Estimated by a model fitted to DFT

Pd(111) on Ta3N5(011) (pseudobrookite structure); ML-predicted r²SCAN+rVV10 (remark: this method failed its lab check); interfacial cleavage energy: 1.83 J m⁻²